Machine-learning estimates, not calculations

{"compound": "MAX-phase Ti2AlN(0001) on an orthorhombic SrH2(100) substrate", "method": "ML-estimated r2SCAN+rVV10", "remark": "this method failed a lab check: work of separation", "work of separation [J/m²]": 2.17}
{"compound": "Hf(0001)/NiSi(011)", "method": "ML-estimated r2SCAN+rVV10", "remark": "this method has passed no lab check, and failed one on pairs that react", "work of separation [J/m²]": 4.25}
{"compound": "Pna21 ZnSiN2(010) on P21/c TaON(100)", "method": "ML-estimated r2SCAN+rVV10", "work of separation [J/m²]": 2.97}
{"compound": "orthorhombic BaPd(010) on a tetragonal PbClF(001) substrate", "method": "ML-estimated r2SCAN+rVV10", "remark": "this method failed a lab check: work of separation", "work of separation [J/m²]": 0.42}
{"compound": "pyrite-type PdAs2(111) on an α-Cr2O3(0001) substrate", "method": "ML-estimated r2SCAN+rVV10", "remark": "this method failed a lab check: work of separation", "work of separation [J/m²]": 1.42}
{"compound": "hexagonal Zr(0001) on a tetragonal Sn(110) substrate", "method": "ML-estimated r2SCAN+rVV10", "work of separation [J/m²]": 2.82}
{"compound": "cubic LaZn(111) on a CsCl-type HoHg(110) substrate", "method": "ML-estimated r2SCAN+rVV10", "work of separation [J/m²]": 1.99}
{"compound": "Fm-3m YH2(110) on P6/mmm YSi2(10-10)", "method": "ML-estimated r2SCAN+rVV10", "work of separation [J/m²]": 1.69}
{"compound": "rhombohedral LaCuO3(11-20) on an orthorhombic BaNb2O6(010) substrate", "method": "ML-estimated r2SCAN+rVV10", "remark": "this method failed a lab check: work of separation", "work of separation [J/m²]": 1.42}
{"compound": "orthorhombic PtSi(101) on a hexagonal NbSi2(0001) substrate", "method": "ML-estimated r2SCAN+rVV10", "work of separation [J/m²]": 3.42}
{"compound": "orthorhombic ZrSi(111) on a tetragonal AcOCl(001) substrate", "method": "ML-estimated r2SCAN+rVV10", "remark": "this method failed a lab check: work of separation", "work of separation [J/m²]": 0.61}
{"compound": "oP10-CrB4(100) on a cubic SrN2O6(100) substrate", "method": "ML-estimated r2SCAN+rVV10", "remark": "this method failed a lab check: work of separation", "work of separation [J/m²]": 2.32}
{"compound": "TiO2(100) [P4_2/mnm] on a rhombohedral NaScO2(10-11) substrate", "method": "ML-estimated r2SCAN+rVV10", "work of separation [J/m²]": 0.77}
{"compound": "Rh(111)/Y2O3(110)", "method": "ML-estimated r2SCAN+rVV10", "remark": "this method failed a lab check: a work of adhesion's change between two substrates", "work of separation [J/m²]": 2.03}
{"compound": "B2 ErMg(111) on an orthorhombic Ni2Ge(001) substrate", "method": "ML-estimated r2SCAN+rVV10", "work of separation [J/m²]": 3.67}
{"compound": "orthorhombic SiS2(010) on a cubic Cs2TeBr6(100) substrate", "method": "ML-estimated r2SCAN+rVV10", "work of separation [J/m²]": 0.17}